{"formula": "Ru₅TaSc₄", "sg": "No. 123", "xc": "ML-r²SCAN", "estimated VBM–CBM gap [eV]": 0.00}
{"formula": "glassy ZnO-In₂O₃-Ta₂O₅ (19.6 mol% In₂O₃ and 7 mol% Ta₂O₅, balance ZnO)", "xc": "ML-r²SCAN+rVV10", "remark": "a learned potential made the glass", "Young's modulus [GPa]": 99}
{"formula": "LaAsTe(101)/PbCl₂(001) stack", "xc": "ML-r²SCAN+rVV10 with HSE06 band edges", "valence band step from PbCl₂ to LaAsTe [eV]": 3.09}
{"formula": "monolayer phosphorene on Mo(100)", "xc": "ML-r²SCAN+rVV10 with HSE06 band edges", "remark": "this method failed a lab check", "Ec − EF at the interface [eV]": 0.83}
{"formula": "Hf₃SiO₈", "sg": "No. 121", "case": "single Hf ↔ Si site swap, charge: 0", "xc": "ML-r²SCAN", "formation energy of a close antisite pair [eV]": 1.66}
{"formula": "glassy Ge₃₅Se₃₃Ga₃₂", "xc": "ML-r²SCAN+D3", "remark": "a learned potential made the glass", "formation energy E_f [eV/atom]": -0.30}
{"formula": "In₂Ti₅Si₂", "sg": "No. 64", "xc": "ML-r²SCAN", "free-carrier plasma frequency [eV]": 2.13}
{"formula": "InₓAl₁₋ₓAs (x = 0.3125)/Al₀.₄₃₇₅Ga₀.₅₆₂₅As₀.₅Sb₀.₅ heterojunction, (001) orientation, at the in-plane lattice constant of InAs₀.₅₆₂₅P₀.₄₃₇₅", "xc": "ML-HSE06 + SOC", "remark": "this method failed a lab check", "valence band step from Al₀.₄₃₇₅Ga₀.₅₆₂₅As₀.₅Sb₀.₅ to In₀.₃₁₂₅Al₀.₆₈₇₅As [eV]": -0.44}
{"formula": "ReNb₃AgBi₁₁O₂₈", "sg": "No. 1", "xc": "ML-r²SCAN", "optical dielectric constant calculated with r2SCAN": 6.00}
{"formula": "SrSnO3/KTa0.75Nb0.25O3 on NaTaO3(001)", "xc": "an ML model of a dielectric-dependent hybrid + SOC", "remark": "this method failed a lab check", "valence band step from KTa₀.₇₅Nb₀.₂₅O₃ to SrSnO₃ [eV]": -0.41}
{"formula": "Bi(0001) grown on TlInTe₂(100)", "xc": "ML-r²SCAN+rVV10", "remark": "this method failed a lab check", "work of separation (WoS) [J/m²]": 0.27}
{"formula": "SiO₂(001) (α-cristobalite structure)–Sc(0001) interface", "xc": "ML-r²SCAN+rVV10 with HSE06 band edges", "Ec − EF at the interface [eV]": 2.38}